Estimates for ideal, clean interfaces

At the ML-r²SCAN+rVV10 level, a monoclinic Ag2ZnSiS4(010)/monoclinic GdNbO4(22-1) stack shows a separation work of 1 J/m^2.

According to ML-r²SCAN+rVV10, an orthorhombic WTe2(001)/trigonal Ta2N(11-2-1) stack has a separation work of 1.2 J/m^2.

At the ML-r²SCAN+rVV10 level, Pm-3m KHgF3(110) on P42/mnm MgF2(110) shows a separation work of 1.2 J/m^2.

At the ML-r²SCAN+rVV10 level, a hexagonal LaSeF(0001)/hexagonal CaAgAs(0001) stack shows a separation work of 1.1 J/m^2.

At the ML-r²SCAN+rVV10 level, a hexagonal MnTe(10-12)/rhombohedral NaYS2(10-14) stack shows a separation work of 0.5 J/m^2.

At the ML-r²SCAN+rVV10 level, a hexagonal Lu(10-11)/cubic Cu(110) stack shows a separation work of 3.4 J/m^2.

According to ML-r²SCAN+rVV10, P63/mmc Be(10-10) on I4/m Nb4N5(100) has a separation work of 3.1 J/m^2.

At the ML-r²SCAN+rVV10 level, P4/mmm FePt(001) on Fd-3m LaRu2(100) shows a separation work of 4.2 J/m^2.

According to ML-r²SCAN+rVV10, a tetragonal In(001)/rhombohedral NaHoS2(10-11) stack (remark: this method failed a lab check: work of separation) has a separation work of 0.6 J/m^2.

At the ML-r²SCAN+rVV10 level, a hexagonal Tc(0001)/hexagonal Ti2InN(10-10) stack shows a separation work of 2.6 J/m^2.

At the ML-r²SCAN+rVV10 level, a cubic Nb(111)/rhombohedral Bi(01-15) stack shows a separation work of 2.6 J/m^2.

According to ML-r²SCAN+rVV10, a hexagonal ZrB2(10-11)/orthorhombic RuGa2(001) stack (remark: this method failed a lab check: work of separation) has a separation work of 3.1 J/m^2.

According to ML-r²SCAN+rVV10, a cubic Ta(110)/cubic Cs2TeCl6(111) stack (remark: this method failed a lab check: work of separation) has a separation work of 2 J/m^2.

At the ML-r²SCAN+rVV10 level, a cubic Rh2P(100)/orthorhombic Y3Ge5(011) stack shows a separation work of 4.3 J/m^2.

At the ML-r²SCAN+rVV10 level, a cubic RbMnF3(100)/hexagonal AgAlO2(10-10) stack shows a separation work of 0.7 J/m^2.

At the ML-r²SCAN+rVV10 level, an orthorhombic PtGe(011)/hexagonal Tm(10-10) stack shows a separation work of 4 J/m^2.

At the ML-r²SCAN+rVV10 level, P63/mmc Ta2GaC(0001) on Fm-3m MgS(100) (remark: this method failed a lab check: work of separation) shows a separation work of 1.6 J/m^2.

At the ML-r²SCAN+rVV10 level, P63/mmc Hf(10-10) on I4/mmm TiGa3(101) shows a separation work of 3.3 J/m^2.

At the ML-r²SCAN+rVV10 level, an orthorhombic Zr3AlN(001)/cubic Na(100) stack shows a separation work of 1.1 J/m^2.

At the ML-r²SCAN+rVV10 level, a cubic YSb(100)/rhombohedral PdCoO2(01-15) stack shows a separation work of 2.2 J/m^2.

According to ML-r²SCAN+rVV10, a TiSi2(111) (Fddd)/cubic LaPt2(111) stack has a separation work of 2.9 J/m^2.

At the ML-r²SCAN+rVV10 level, a cubic Si(100)/orthorhombic BaCu2S2(001) stack shows a separation work of 1.8 J/m^2.

At the ML-r²SCAN+rVV10 level, a tetragonal ZrSiO4(100)/trigonal AgScSe2(10-10) stack shows a separation work of 0.5 J/m^2.

According to ML-r²SCAN+rVV10, a cubic MgSe2(110)/cubic TmNiSb(110) stack has a separation work of 1.9 J/m^2.

At the ML-r²SCAN+rVV10 level, a cubic Cs2SnCl6(110)/tetragonal LaOF(100) stack shows a separation work of 0.3 J/m^2.

At the ML-r²SCAN+rVV10 level, a W(110) (Im-3m)/tetragonal Hf2Si(211) stack shows a separation work of 5.2 J/m^2.

According to ML-r²SCAN+rVV10, K(110) bonded to HfN(110) (rock salt type) (remark: this method has passed no lab check, and failed one on pairs that react) has an ideal work of separation (W_sep) of 1.3 J/m^2.

At the ML-r²SCAN+rVV10 level, a hexagonal InN(11-20)/tetragonal MgGeAs2(001) stack shows a separation work of 2.2 J/m^2.

According to ML-r²SCAN+rVV10, an orthorhombic Ni2Si(101)/cubic ZnCr2O4(110) stack (remark: this method failed a lab check: work of separation) has a separation work of 1.9 J/m^2.

According to ML-r²SCAN+rVV10, an orthorhombic SrSi6N8(010)/hexagonal MoTe2(0001) stack has a separation work of 0.3 J/m^2.

At the ML-r²SCAN+rVV10 level, Cu(001) bonded to MgSiN2(100) (β-NaFeO2 type) (remark: this method failed its lab check) shows an ideal work of separation (W_sep) of 1.9 J/m^2.

At the ML-r²SCAN+rVV10 level, an orthorhombic CuTe(001)/cubic Fe(110) stack shows a separation work of 1.5 J/m^2.